Rough figures, taken from calculations and perturbed at random

approximate HSE06 run on GaN, v_N-P_N pair finished: E_b (P_N^× + v_N^••• → (P_N-v_N)^•••, isolated defects minus complex) = 0.58 eV